Calculated results with some random noise added

compound  space group  case  method  remark  result
θ-Al2O3  -  N at an O site next to a missing Al atom  approximate HSE06  N_O–v_Al(-3) may not be converged; N_O–v_Al(-4) may not be converged; N_O–v_Al can rearrange into a lower defect  -3/-4 ionization level above the VBM 4.05 eV
monoclinic HfO2  P21/c  Sr on Hf's site  approximate HSE06  the host may rearrange around Sr_Hf(0)  transition level for 0/-2 relative to the VBM 0.93 eV
HfZrO4  Pc  complex of a vacant Hf site and the O vacancy, an ordered alloy  approximate HSE06  v_Hf–v_O(-4) may not be converged; v_Hf–v_O(-6) may not be converged  transition level for -4/-6 relative to the VBM 5.58 eV
monoclinic ZrO2  P21/c  Hf atom occupying a Zr site next to substitutional Nb on the Zr sublattice  approximate HSE06  -  location of ε(0/-1) above the valence band edge 4.72 eV
fluorite CaF2  -  nearest-neighbor pair of a vacant F site and a La_Ca substitution  approximate HSE06  -  transition level for -1/-2 relative to the VBM 9.71 eV
rock-salt MgO  -  first-neighbour pair formed by the B_Mg substitutional defect and the Ti-on-Mg substitution  approximate HSE06  B_Mg–Ti_Mg can rearrange into a lower defect  +2/+1 thermodynamic level (from VBM) 5.04 eV
2H-WS2  -  vacant W site  approximate HSE06  v_W(-3) may not be converged  ε(-2/-3) above the valence band maximum 1.31 eV
β-Ga2O3  C2/m  Li at a site normally held by Ga directly beside N at a site normally held by O  approximate HSE06  Li_Ga–N_O(+5) has rearranged away from the named sites; the host may rearrange around Li_Ga–N_O(+5); Li_Ga–N_O(+5) may not be converged  energy of the +5/+3 transition above the valence band top 0.53 eV
3C-SiC  F-43m  Be on Si's site  approximate HSE06  -  0/-1 ionization level above the VBM 0.05 eV
wurtzite AlN  -  Ti_Al substitution beside S on the N site  approximate HSE06  at or just beyond a band edge in HSE06  transition level above valence band (0/-1) 5.81 eV
diamond  -  oxygen in place of one carbon atom  approximate HSE06  -  position of the +1/0 level above the VBM 2.59 eV
cubic Y2O3  Ia-3  Ge_Y-H_i pair  approximate HSE06  -  ε(0/-2) above the valence band maximum 3.94 eV
hexagonal GaN  -  Al on the Ga sublattice in the first coordination shell of substitutional C on the Ga site  approximate HSE06  -  energy of the +2/+1 transition above the valence band top 0.04 eV
β-Si3N4  -  Ge_Si-P_Si pair  approximate HSE06  Ge_Si–P_Si(-3) has rearranged away from the named sites; some electrons of Ge_Si–P_Si(-3) may be the host's own  -1/-3 thermodynamic level (from VBM) 4.94 eV
quartz-type GeO2  -  nearest-neighbor pair of a V_Ge vacancy and F substituting for O  approximate HSE06  F_O–v_Ge can rearrange into a lower defect  (0/-1) level measured from the valence band maximum 2.46 eV
germanium  -  V_Ge vacancy paired with a missing Ge atom  approximate HSE06  -  -2/-3 ionization level above the VBM 0.39 eV